## monoclinic niobium tetraiodide (No. 12)
ML-r²SCAN+SOC results
conduction spin splitting coefficient α: 0.000 eV Å

## rhombohedral NaHoS2 (No. 166)
ML-r²SCAN+SOC results
conduction spin splitting coefficient α: 0.000 eV Å

## tetragonal Ag5(VO4)Se (No. 129)
ML-r²SCAN+SOC results
conduction spin splitting coefficient α: 0.000 eV Å

## triclinic C20H17GeN (No. 2)
ML-r²SCAN+SOC results
conduction spin splitting coefficient α: 0.000 eV Å

## tetragonal neptunium triiodide (No. 92)
ML-r²SCAN+SOC results
conduction spin splitting coefficient α: 0.088 eV Å

## CsNaTi4H4F22 (P-1)
ML-r²SCAN+SOC results
conduction spin splitting coefficient α: 0.000 eV Å

## orthorhombic BaLaCuSe3 (No. 63)
ML-r²SCAN+SOC results
conduction spin splitting coefficient α: 0.000 eV Å

## Ruddlesden–Popper NaNdTiO4 (No. 129)
ML-r²SCAN+SOC results
conduction spin splitting coefficient α: 0.000 eV Å

## monoclinic Rb3RhCl6 (No. 12)
ML-r²SCAN+SOC results
conduction spin splitting coefficient α: 0.000 eV Å

## orthorhombic Fr2BeH4 (No. 62)
ML-r²SCAN+SOC results
conduction spin splitting coefficient α: 0.000 eV Å

## orthorhombic RaO2 (No. 46)
ML-r²SCAN+SOC results
conduction spin splitting coefficient α: 0.106 eV Å

## rhombohedral HfSn(SbO3)2 (No. 148)
ML-r²SCAN+SOC results
conduction spin splitting coefficient α: 0.000 eV Å

## orthorhombic Cs2Rb8Sr3I8Cl8 (No. 65)
ML-r²SCAN+SOC results
conduction spin splitting coefficient α: 0.000 eV Å

## monoclinic TaTi4NbFe2O16 (No. 12)
ML-r²SCAN+SOC results
conduction spin splitting coefficient α: 0.000 eV Å

## monoclinic Cs2MnGeI6 (No. 4)
ML-r²SCAN+SOC results
conduction spin splitting coefficient α: 0.136 eV Å

## rhombohedral K3CeAc3S8 (No. 166)
ML-r²SCAN+SOC results
conduction spin splitting coefficient α: 0.000 eV Å

## CaAgSeF (P4/nmm)
ML-r²SCAN+SOC results
conduction spin splitting coefficient α: 0.000 eV Å

## Tl2MgSnSe4 (I-42m)
ML-r²SCAN+SOC results
conduction spin splitting coefficient α: 0.099 eV Å

## monoclinic K6Ge2O7 (No. 14)
ML-r²SCAN+SOC results
conduction spin splitting coefficient α: 0.000 eV Å

## tetragonal KRb6PaGa2F18 (No. 119)
ML-r²SCAN+SOC results
conduction spin splitting coefficient α: 0.072 eV Å

## monoclinic CrB3AsW3S10 (No. 14)
ML-r²SCAN+SOC results
conduction spin splitting coefficient α: 0.000 eV Å

## monoclinic Rb2(SH)I (No. 11)
ML-r²SCAN+SOC results
conduction spin splitting coefficient α: 0.000 eV Å

## Cs2AgAlH6 (I4/mmm)
ML-r²SCAN+SOC results
conduction spin splitting coefficient α: 0.000 eV Å

## orthorhombic Hf2MoO4(AsO4)2 (No. 60)
ML-r²SCAN+SOC results
conduction spin splitting coefficient α: 0.000 eV Å